| compound | space group | system | functional | remark | result |
|---|---|---|---|---|---|
| ZrTiSiOx glass (Zr:Ti:Si = 46:44:10) | - | - | ML-r2SCAN+rVV10 | a learned potential made the glass | ΔEf -3.43 eV per atom |
| MgAl2Se4 | R-3m | - | ML-r2SCAN+rVV10 | - | average linear thermal expansion coefficient at 300 K 8.8 ppm/°C |
| film of β-Ta2N(10-10) on hexagonal MoSe2(0001) | - | - | ML-r2SCAN+rVV10 | this method failed a lab check | work of separation (WoS) 1.35 J m⁻² |
| Li2 O2 Sr1(101) slab | Pnma | - | ML-r2SCAN | - | ionisation energy 3.54 eV |
| Ca6Pd3O6(BO3)2 | Cmmm | (110) surface | ML-r2SCAN | - | ionisation energy 3.85 eV |
| Cs4 Mg2 S11 | Pca2_1 | - | ML-HSE06 | - | estimated band-gap energy 3.11 eV |
| V10Si3O16 | R-3m | temperature: 300 | ML-r2SCAN | - | Tr(κL)/3 of the isotopically pure material at 300 K (BTE, r2SCAN functional) 21.0 W m⁻¹ K⁻¹ |
| monolayer GaSe on a PdBi2 electrode | - | - | ML-r2SCAN+rVV10 with HSE06 band edges | this method failed a lab check | barrier height ΦBn 0.51 eV |
| simmonsite Na2LiAlF6(001) slab | - | from the bulk band edges | ML-HSE06 | - | ionisation energy 9.15 eV |
| Zn0.72In0.19W0.09Ox glass | - | - | ML-r2SCAN+rVV10 | a learned potential made the glass | modulus of elasticity 91 GPa |
| C3 N3 Y1 | P6_3/mmc | Zr_Y | an ML model of the study of a defect (r2SCAN, against HSE06's band edges) | further charges may be stable | E_form (mid-gap Fermi level, growth conditions favoring the defect) 1.13 eV |
| Ga1 Ge1 V1(2-1-11) slab | P3_212 | - | ML-r2SCAN | - | E_vac − EF 4.33 eV |
| GdF3 | P63/mmc | (10-11) surface, from the bulk band edges | ML-r2SCAN | - | ionisation energy 9.22 eV |
| NaScMgWO6 | P21 | - | ML-r2SCAN | - | static relative permittivity 18.0 |
| In3 La1 O12 Sc4 | Pm | - | ML-r2SCAN | - | Tr(κL)/3 of the isotopically pure material at 300 K (BTE, r2SCAN functional) 3.5 W m⁻¹ K⁻¹ |
| Al0.75Ga0.25N/ZnO on GaN(10−10) | - | - | ML-HSE06 + spin-orbit coupling | this method failed a lab check | CBO (second layer relative to the first layer) -1.13 eV |
| B6 Ni20 Ta3 | Fm-3m | - | ML-r2SCAN | without LO-TO splitting | maximum zone-center phonon frequency (no LO-TO splitting) 574 1/cm |
| silicon calcium oxynitride glass (Si0.96Ca0.04O0.92N0.694) | - | - | ML-r2SCAN+rVV10 | a learned potential made the glass | modulus of elasticity 141 GPa |
| Co1 Ge2 P4 Zn1 | I-4 | - | ML-LAK | - | estimated band-gap energy 0.34 eV |
| Ga2 P4 Sn1 Zn1(110) slab | I-4 | - | ML-r2SCAN | - | surface energy σ 0.90 J m⁻² |
| Ga1 O4 Zn1 | P2/c | V_O^0, O-rich | ML-r2SCAN | - | E_form -0.11 eV |
| Cs1 F7 K2 Mg2 | I4/mmm | - | ML-r2SCAN | - | ΔEf -3.45 eV per atom |
| Ta2IrIn3 | P63/mmc | - | ML-PBEsol | - | G 62 GPa |
| Hf0.64La0.2Al0.16Ox glass | - | - | ML-r2SCAN+rVV10 | a learned potential made the glass | modulus of elasticity 128 GPa |
| largely disordered LaRu on amorphous HfO2 | - | - | ML-r2SCAN | a learned potential made the glass | rigid work of separation 3.39 J m⁻² |
| Ag1 La3 Zn2 | Pnma | - | ML-r2SCAN | - | plasma frequency ωp 1.78 eV |
| Au1 Ir2 Sn3 | Pnma | - | ML-r2SCAN | - | estimated band-gap energy 0.00 eV |
| B4 Ga2 O1(001) slab | I4/mmm | - | ML-r2SCAN | - | surface energy σ 0.76 J m⁻² |
| film of rhombohedral TlSbTe2(10-14) on rhombohedral RhF3(10-14) | - | - | ML-r2SCAN+rVV10 | this method failed a lab check | work of separation (WoS) 1.82 J m⁻² |
| Bi1 Se1 Te1 | P2_1/c | Se_Te, in the growth that favours it most | ML-r2SCAN with HSE06 band edges | further charges may be stable | defect formation energy E^f for a mid-gap Fermi level 0.05 eV |
| Ge1 In4 Se4 | Pa-3 | - | ML-r2SCAN+rVV10 | - | hole mass 1.15 m0 |
| Ag1 Al1 Ta2 | Amm2 | - | ML-r2SCAN | - | plasma frequency ωp 4.32 eV |